Estimated by a model fitted to DFT

Al2O3, Te_O + V_O complex in charge state 0, corundum | ML-r2SCAN | energy barrier for diffusion (excluding formation): 4.7 eV
anatase TiO2, Be(Ti) diffusing via V(Ti), q = -6 | ML-estimated r2SCAN | hopping barrier for long-range diffusion: 1.89 eV
ZnTe in F-43m, migration of interstitial phosphorus, zinc-blende, charge +1 | ML-predicted r2SCAN | activation energy for migration: 0.52 eV
zinc-blende BAs, Ba on B moving with a neighbouring V_B in charge state +2 | surrogate r2SCAN | long-range migration barrier: 3.84 eV
SiC in F-43m, Ru on C moving with a neighbouring V_C in the +2 charge state, 3C | ML-estimated r2SCAN | migration barrier: 6.12 eV
monoclinic HfO2, interstitially diffusing Lu in charge state +3 | ML-predicted HSE06 | activation energy for migration: 2.32 eV
GaSb, +1 state of Ag_Ga with a neighbouring V_Ga, zinc-blende | ML-HSE06 | migration energy: 1.47 eV